Surrogate-model predictions

cubic Fe(110)/face-centered cubic Pb(111) junction
functional: ML-r²SCAN+rVV10
ideal work of separation (W_sep): 2.41 J/m^2

R-3m Sb2Te3(0001) on Fm-3m Li2O(111)
functional: ML-r²SCAN+rVV10
ideal work of separation (W_sep): 0.28 J/m^2

B1 MgO(100)/orthorhombic Na2PtO2(010) junction
functional: ML-r²SCAN+rVV10
ideal work of separation (W_sep): 0.65 J/m^2

cubic Mo3Ge(100)/tetragonal MnF2(100) junction
functional: ML-r²SCAN+rVV10
remark: this method failed a lab check: work of separation
ideal work of separation (W_sep): 1.35 J/m^2